Surrogate-model predictions

compound; theory; remark; work of separation [J/m²]
trigonal Sc₂C (011̄1)/tetragonal CuGaSe₂ (101) interface; ML-estimated r2SCAN+rVV10; this method failed a lab check: work of separation; 1.95
orthorhombic TlAgTe (100)/cubic Rb₂O (111) interface; ML-estimated r2SCAN+rVV10; -; 0.76